# Surrogate-model predictions for possibly hypothetical materials (not simulated directly)

| crystal | space group | theory | remark | result |
|---|---|---|---|---|
| TaTe$_{4}$(100) deposited on NiSi(011), coincidence cell 3 | - | ML-r2SCAN+rVV10 | this method failed a lab check | work of separation W$_{sep}$ 1.0 J/m^2 |
| cubic RbLi₂LaGa₄ | Fm3̄m | ML-DFT-r2SCAN | - | estimated VBM–CBM gap 0.0 eV |
| In$_{0.3125}$Ga$_{0.6875}$As$_{0.4375}$P$_{0.5625}$/Zn$_{x}$Cd$_{1-x}$Se (x = 0.875), pseudomorphic on GaAs(001) | - | ML-HSE06 + spin-orbit coupling | this method failed a lab check | conduction band offset (Zn$_{0.875}$Cd$_{0.125}$Se relative to In$_{0.3125}$Ga$_{0.6875}$As$_{0.4375}$P$_{0.5625}$) 0.0 eV |
| amorphous SiO2/HfO2 with an oxide layer of Tm | - | ML-DFT-r2SCAN | a learned potential made the glass; this method failed a lab check; the HfO2 is largely crystalline | threshold voltage shift -0.24 V |